Predictions of a model fitted to DFT for known or invented materials:

[ML-r2SCAN+rVV10] rhombohedral VCSO3F3 in R-3, rhombohedral: effective hole mass = 17 m_0
[an ML model of a learned potential] amorphous silicon strontium scandium oxynitride (Si0.45Sr0.31Sc0.24O0.92N0.433): specific mass = 3.6 g/cm^3
[ML-r2SCAN] orthorhombic V2O5 (divanadium pentoxide) in P2_12_12_1, orthorhombic, at 300 K: phonon thermal conductivity of the isotopically pure crystal = 2.8 W/(m K)
[ML-r2SCAN+rVV10] amorphous Si0.37Al0.33Hf0.3O1.84 (remark: a learned potential made the glass): elastic modulus = 105 GPa
[ML-r2SCAN+rVV10] amorphous Al0.73Pb0.27O1.36 (remark: a learned potential made the glass): gravimetric density = 4.9 g/cm^3
[ML-r2SCAN+rVV10 with HSE06 band edges] Pm-3m ZrRu(100) on Cc Cu2SnS3(010) (remark: this method failed a lab check): electron injection barrier = -0.1 eV
[ML-r2SCAN+rVV10] rhombohedral Na4SrF6 in R-3c, rhombohedral, (10-17) surface plane: ionization potential (IP) = 6.9 eV
[an ML model of the study of a defect (r2SCAN, against HSE06's band edges)] tetragonal Ca2SiO4 (calcium orthosilicate) in I4/mmm, tetragonal, Li interstitial (remark: further charges may be stable): ΔH_f of the defect at E_F = E_VBM + E_g/2 in its most favorable growth limit = 1.9 eV
[ML-r2SCAN] monoclinic Sb2O5 (antimonic oxide) in C2/m, monoclinic, (3 1 1) surface plane: surface energy per unit area = 0.9 J/m2
[ML-r2SCAN] Mg2TaN3 in Cmc21: electronic contribution to the dielectric constant from r2SCAN = 4.9
[ML-r2SCAN] cubic Zn4Ga6O12Se in I-43m, cubic: estimated band-gap energy = 2.7 eV
[ML-r2SCAN] Sc3Cu2Ga in P-3m1, (01-11) surface: surface energy per unit area = 1.5 J/m2